formula; method; remark; Young's modulus [GPa]
amorphous Si-N (5 at.% N, balance Si, density 2.432 g/cm³); ML-r2SCAN+rVV10; a learned potential made the glass; 124
amorphous tantalum strontium aluminum oxynitride (Ta₀.₅₁Sr₀.₂₇Al₀.₂₂O₀.₇₆₈N₀.₇₃₈); ML-r2SCAN+rVV10; a learned potential made the glass; 101
amorphous Hf₀.₄₂Si₀.₄Zr₀.₁₈Ox; ML-r2SCAN+rVV10; a learned potential made the glass; 103
amorphous B₀.₅₇Hf₀.₄₃O₁.₇₁; ML-r2SCAN+rVV10; a learned potential made the glass; 87
amorphous Ti17.7Ga12Si5.7O64.7; ML-r2SCAN+rVV10; a learned potential made the glass; 102
amorphous Hf₀.₅₃In₀.₄₇O₁.₇₇; ML-r2SCAN+rVV10; a learned potential made the glass; 126
amorphous Sn₀.₇₂Si₀.₁₈W₀.₁O₂.₁; ML-r2SCAN+rVV10; a learned potential made the glass; 98
Co₀.₅₂Fe₀.₂₈Zr₀.₂ glass; ML-r2SCAN; "a learned potential made the glass; the modulus is about 15% above a fully relaxed glass's"; 132
Co₀.₅₂B₀.₃₃Ta₀.₁₅ glass; ML-r2SCAN; "a learned potential made the glass; the modulus is about 15% above a fully relaxed glass's"; 226
Fe₀.₄₉B₀.₃₃Hf₀.₁₈ glass; ML-r2SCAN; "a learned potential made the glass; the modulus is about 15% above a fully relaxed glass's"; 182
amorphous hafnium lanthanum oxynitride (Hf₀.₆₇La₀.₃₃O₀.₇₇N₀.₇₁); ML-r2SCAN+rVV10; a learned potential made the glass; 119
amorphous Ta₀.₄₁Al₀.₃₁Hf₀.₂₈O₂.₀₅; ML-r2SCAN+rVV10; a learned potential made the glass; 120